Estimates for ideal, clean interfaces

Q: What does surrogate r2SCAN+rVV10 give for rutile CoF₂ (101)/rhombohedral Al₂O₃ (0001)?
A: The interface separation energy is 0.9 J m-2.

Task: estimate the surrogate r2SCAN+rVV10 result for tetragonal Sr₂Nb₅O₉ (001)/rhombohedral PdCoO₂ (0001).
Answer: interface separation energy 3.55 J m-2

Q: What does surrogate r2SCAN+rVV10 give for orthorhombic SrRuO₃ (010)/tetragonal Cu₂CdGeSe₄ (001) (remark: this method failed a lab check: work of separation)?
A: The interface separation energy is 1.24 J m-2.

Task: estimate the surrogate r2SCAN+rVV10 result for P4/mbm V3B2(100) on Ima2 Ba2In2O5(100) (remark: this method failed a lab check: work of separation).
Answer: interface separation energy 5.07 J m-2

Task: estimate the surrogate r2SCAN+rVV10 result for cubic YH₂ (111)/orthorhombic Ca₃VN₃ (010) (remark: this method failed a lab check: work of separation).
Answer: interface separation energy 0.92 J m-2

Task: estimate the surrogate r2SCAN+rVV10 result for I4/mmm NbPd3(001) on C2/m TiO(201).
Answer: interface separation energy 3.19 J m-2

Q: What does surrogate r2SCAN+rVV10 give for Rh (001) on an Al₂O₃ (011̄2) (corundum structure) substrate (remark: this method failed a lab check: a work of adhesion's change between two substrates)?
A: The work of interfacial separation per unit area is 1.8 J m-2.

Q: What does surrogate r2SCAN+rVV10 give for hexagonal Hf₂S (0001)/cubic RuS₂ (100) (remark: this method failed a lab check: work of separation)?
A: The interface separation energy is 3.62 J m-2.

Task: estimate the surrogate r2SCAN+rVV10 result for rock-salt InTe (111)/hexagonal Ta₂GaC (0001).
Answer: interface separation energy 2.54 J m-2

Q: What does surrogate r2SCAN+rVV10 give for cubic YMg (100)/cubic SrPd₂ (100)?
A: The interface separation energy is 2.77 J m-2.

Q: What does surrogate r2SCAN+rVV10 give for hexagonal Ni₃N (0001)/fcc Co (100)?
A: The interface separation energy is 4.28 J m-2.

Task: estimate the surrogate r2SCAN+rVV10 result for rhombohedral PtTe (0001)/orthorhombic La₄O₄Se₃ (100) (remark: this method failed a lab check: work of separation).
Answer: interface separation energy 0.41 J m-2

Task: estimate the surrogate r2SCAN+rVV10 result for Ce (111) on a LaGaO₃ (100) (orthorhombic perovskite type) substrate (remark: this method failed a lab check: a work of adhesion's change between two substrates).
Answer: work of interfacial separation per unit area 2.45 J m-2

Task: estimate the surrogate r2SCAN+rVV10 result for rhombohedral PdCoO₂ (0001)/rhombohedral CrI₃ (0001) (remark: this method failed a lab check: work of separation).
Answer: interface separation energy 1.56 J m-2

Task: estimate the surrogate r2SCAN+rVV10 result for hexagonal NbAu₂ (112̄0)/tetragonal ZrSiS (001).
Answer: interface separation energy 1.37 J m-2

Q: What does surrogate r2SCAN+rVV10 give for hexagonal YCu₅ (101̄0)/Cu3Au-type PaIr₃ (100)?
A: The interface separation energy is 4.35 J m-2.